# Neural-network predictions for materials that may not exist (not simulated directly)

orthorhombic Mg2GaPN4 (Pmn2_1, #31), Cu_Ga by ML-r²SCAN with HSE06 band edges (remark: further charges may be stable) -> trap level E_t − E_v (0/-) 1.7 eV
SmHP4O12 (P-1), Fe on Sm's site by ML-r²SCAN with HSE06 band edges (remark: further charges may be stable; 4f levels left out) -> trap level E_t − E_v (0/-) 3.0 eV
triclinic GeN2 (P1, #1), Sb_N by ML-r²SCAN+rVV10 with HSE06 band edges (remark: further charges may be stable) -> trap level E_t − E_v (0/-) 2.5 eV
tetragonal calcium molybdenum oxide (I4_1/a, #88), Te_O by ML-HSE06 (remark: further charges may be stable) -> trap level E_t − E_v (0/-) 4.2 eV
orthorhombic CsNb3O8 (Cmcm, #63), Cs_Nb by ML-r²SCAN with HSE06 band edges (remark: further charges may be stable) -> trap level E_t − E_v (0/-) 1.9 eV
Cs3NaCu2Te2S (Cmcm), Na vacancy by ML-r²SCAN with HSE06 band edges (remark: further charges may be stable) -> trap level E_t − E_v (0/-) 0.7 eV
rhombohedral As4Te3Se3 (R3m, #160), Se_As by ML-HSE06 (remark: further charges may be stable) -> trap level E_t − E_v (0/-) 0.4 eV
BPO4 (P3121), interstitial B by ML-DD-RSH-CAM (remark: further charges may be stable) -> trap level E_t − E_v (0/-) 7.5 eV
tetragonal CuIn2PS2 (I-4m2, #119), Mg_In by ML-HSE06 (remark: further charges may be stable) -> trap level E_t − E_v (0/-) 0.1 eV
monoclinic Ag2ZnIn2S5 (Cm, #8), Sn_In by ML-r²SCAN with HSE06 band edges (remark: further charges may be stable) -> trap level E_t − E_v (0/-) 1.2 eV
trigonal tungsten sulfide selenide (P-3m1, #164), Pm_W by ML-r²SCAN+rVV10 with HSE06 band edges (remark: further charges may be stable; 4f levels left out) -> trap level E_t − E_v (0/-) 0.2 eV
chalcopyrite magnesium germanium diarsenide, Li_Mg by ML-r²SCAN with HSE06 band edges (remark: further charges may be stable) -> trap level E_t − E_v (0/-) 0.0 eV